{"compound": "P63/mmc V2AlC(0001) on P2/c ScTaO4(010)", "method": "ML-r2SCAN+rVV10 with HSE06 band edges", "remark": "this method failed a lab check", "electron barrier [eV]": 1.13}